Values estimated by a neural network for known or invented materials (not simulated directly)

Within ML-r2SCAN+D3, amorphous As21Sb21S58 (remark: a learned potential made the glass) is found to have an estimated gap without tail states of 1.9 eV.

a-Ta0.65Si0.35O1.39N0.62 was studied in ML-hybrid DFT (HSE06) (remark: a learned potential made the glass), where its estimated band gap including tail states equals 3.3 eV.

Within ML-DFT (r2SCAN), a-TiO2-Al2O3-La2O3-SiO2 (molar ratio 55.1:17.3:10.9:16.7) (remark: a learned potential made the glass) is found to have an estimated band gap including tail states of 3.2 eV.

a-S88As12 was studied in ML-r2SCAN+D3 (remark: a learned potential made the glass), where its estimated gap without tail states equals 2.4 eV.

amorphous Si48Mg32Ta20 oxide was studied in ML-hybrid DFT (HSE06) (remark: a learned potential made the glass), where its estimated band gap including tail states equals 5.2 eV.

Within ML-hybrid DFT (HSE06), a-Se66Sb25As5Te4 (remark: a learned potential made the glass) is found to have an estimated gap without tail states of 1.5 eV.

a-Te62As21S11Si6 was studied in ML-hybrid DFT (HSE06) (remark: a learned potential made the glass), where its estimated gap without tail states equals 1.4 eV.

Within ML-DFT (r2SCAN), a-Si0.55Al0.32La0.13O1.47N0.2 (remark: a learned potential made the glass) is found to have an estimated band gap including tail states of 3.6 eV.

Within ML-DFT (r2SCAN), amorphous Y67Si33 oxynitride with 17% N (remark: a learned potential made the glass) is found to have an estimated band gap including tail states of 3.5 eV.

Within ML-r2SCAN+D3, amorphous As23Ga9Sb12Te21S35 (remark: a learned potential made the glass) is found to have an estimated gap without tail states of 1.4 eV.

a-Se45As42Ga13 was studied in ML-hybrid DFT (HSE06) (remark: a learned potential made the glass), where its estimated gap without tail states equals 2.0 eV.

Within ML-DFT (r2SCAN), a-La0.68Ta0.16Si0.16O1.2N0.36 (remark: a learned potential made the glass) is found to have an estimated band gap including tail states of 3.1 eV.

amorphous Al69Si31 oxynitride with 20% N was studied in ML-hybrid DFT (HSE06) (remark: a learned potential made the glass), where its estimated band gap including tail states equals 4.4 eV.

a-Si0.88Sc0.12O1.36N0.38 was studied in ML-DFT (r2SCAN) (remark: a learned potential made the glass), where its estimated band gap including tail states equals 3.4 eV.

a-Si51S33As16 was studied in ML-r2SCAN+D3 (remark: a learned potential made the glass), where its estimated gap without tail states equals 1.9 eV.

amorphous Ge31Si9Ga6S42Te12 was studied in ML-r2SCAN+D3 (remark: a learned potential made the glass), where its estimated gap without tail states equals 1.7 eV.